Estimates for ideal, clean interfaces

[estimated r2SCAN+rVV10] Pm-3m LaZn(111) on R-3c ScBO3(10-11) (remark: this method failed a lab check: work of separation): W_sep = 1.1 J/m^2
[estimated r2SCAN+rVV10] TaN (10-10) (P-62m) grown on orthorhombic PdSi (101): W_sep = 3.07 J/m^2
[estimated r2SCAN+rVV10] Pm-3m TiRe(110) on R-3c Cr2O3(01-12) (remark: this method failed a lab check: work of separation): W_sep = 3.33 J/m^2
[estimated r2SCAN+rVV10] P63/mmc Nb4AlC3(0001) on I4/mcm Ta2Si(101): W_sep = 4.35 J/m^2